# ML estimates for known or invented materials (not simulated directly)

Compound & Symmetry & Method & Result \\
\hline
Al2GaSi3Au3O15 & P-1 & ML-r2SCAN shifted to the HSE06 gap & birefringence at long wavelengths 0.25 \\
Mg2Al2O5 & P-1 & ML-r²SCAN & density 3.5 g/cm³ \\
HgBeS2 & Cm & ML-HSE06 & reflectance below the gap 0.19 \\
Sr2Ni16Cu & R3m & ML-r²SCAN & spin polarisation at Fermi level -71 % \\